TlTaW2Se6 (P-62m) / ML-r²SCAN+rVV10 (remark: without LO-TO splitting) / highest phonon wavenumber at q = 0 (without LO–TO splitting): 293 1/cm